Machine-learning estimates, not calculations

Within ML-estimated HSE06, the vacancy–fluorine complex (Vac_N–F_N) in hexagonal gallium nitride is found to have a pairing energy for F_N^{+2} + Vac_N^{+1} ⇌ (F_N-Vac_N)^{+3} (positive means attraction) of -0.69 eV. The potassium–phosphorus complex (K_i–P_Si) in β-silicon nitride (P63/m) was studied in ML-estimated HSE06 (remark: shallow levels aren't counted), where its E(−2/−4) - E_VBM equals 5.72 eV. Within surrogate HSE06, Ta on Hf's site next to interstitial Cu in monoclinic HfO2 (P21/c) is found to have a pairing energy for Ta_Hf^{+1} + Cu_i^{+2} ⇌ (Ta_Hf-Cu_i)^{+3} (positive means attraction) of -0.36 eV. Within ML-HSE06, F on O's site next to P on Al's site in α-Al2O3 (R-3c) (remark: shallow levels aren't counted) is found to have an E(+3/+1) - E_VBM of 4.13 eV.